# Values estimated by a neural network for real and hypothetical materials (not simulated directly)

Formula	Space group	Case	Theory	Remark	Result
Rh2IrAg15TiLi2	No. 123	-	ML-r2SCAN	-	predicted band gap Eg 0.0 eV
Pd2Si–6H-SiC(000-1) interface	-	-	ML-r2SCAN	-	γ_int 1.8 J m⁻²
ZrIr3 on InGaP2(001)	-	-	ML-r2SCAN	-	γ_int 0.1 J m⁻²
Pd6La2Si	No. 166	(11-23) face	ML-r2SCAN	-	surface energy 1.2 J m⁻²
21.2Ga2O3·32.9SnO2·15.8In2O3·30.1HfO2 glass	-	-	ML-r2SCAN+rVV10	a learned potential made the glass	material density 7.0 g/cm³
MnZnY2O6	No. 14	(10-1) face, from the bulk band edges	ML-HSE06	-	VBM depth below vacuum 7.0 eV
potassium scandium tungstate (KScW2O8)	No. 164	neutral V_O defect, O-rich	ML-r2SCAN	-	defect formation energy 5.5 eV
crystalline Ni3Ir on top of amorphous HfO2	-	-	ML-r2SCAN	a learned potential made the glass; this method failed a lab check	eWF 4.8 eV
Al	Fm-3m	dilute Sb solute	ML-r2SCAN	-	solution energy relative to the elemental solute 1.4 eV
CuZrP2	No. 129	(110) face	ML-r2SCAN	-	surface energy 1.2 J m⁻²
AuCa4N2	No. 63	(010) face	ML-r2SCAN	-	work function 3.1 eV
PaFeGe2O8	No. 119	at 300 K	ML-r2SCAN+U	-	κL (isotopically pure) 4 W/mK
gallium (Ga)	No. 194	dilute Se impurity	ML-r2SCAN	-	solution energy relative to the elemental solute 0.5 eV
HfNbIr6	Fm-3m	-	ML-r2SCAN	-	E_f -0.8 eV/atom
41.9Al2O3·19.4Y2O3·27.4ZrO2·11.3SiO2 glass	-	-	ML-r2SCAN+rVV10	a learned potential made the glass	Young modulus 128 GPa
amorphous Nb0.9Y0.1O2.4 on 4H-SiC	-	-	ML-r2SCAN with hybrid band edges	a learned potential made the glass; this method failed a lab check	conduction band offset Ec(Nb0.9Y0.1O2.4) − Ec(4H-SiC) -0.2 eV
ZnMnPt2	No. 63	(130) face	ML-r2SCAN	-	work function 4.6 eV
Ga2Mg3La	No. 71	-	ML-r2SCAN	-	E_f -0.4 eV/atom
Th3LuC4	No. 8	-	ML-r2SCAN	-	E_f -0.3 eV/atom
amorphous SiO2/HfO2 stack with an oxide layer whose cations are 75% silver and 25% lutetium	-	-	ML-r2SCAN	a learned potential made the glass; this method failed a lab check; the HfO2 is largely crystalline	gate threshold voltage shift -0.87 V
NaRb2SeOF7	No. 63	(001) face	ML-r2SCAN	-	VBM depth below vacuum 7.0 eV
Al2Mg3P4	No. 111	B_Mg defect	ML-r2SCAN+rVV10 with HSE06 band edges	further charges may be stable	acceptor ionization energy (0/-) 1.7 eV
Al7Pd3Cl12	No. 162	-	an ML model of an optimally tuned hybrid with spin-orbit coupling	-	predicted band gap Eg 2.0 eV
1L Sb2Te3 on a NbC(100) electrode	-	-	ML-r2SCAN+rVV10	-	unrelaxed W_sep 0.7 J m⁻²